Estimates, from a fitted model

# ML-estimated fundamental gap [eV]
Hg1 Na2 S4 Sn1 is 2.37
La₀.₉Tb₀.₁Cd₃As₃ is 0.39
YTl₀.₉₅Na₀.₀₅Se₂ is 1.55
Cd1 Cs2 Ge1 S4 is 3.29
Sn₀.₁Zn₀.₉Se is 2.30
LiBe₀.₉₉₅Eu₀.₀₀₅H₃ is 3.87
C6 Ho1 N9 is 4.54
Cl3 Mo1 O6 Tb3 is 3.05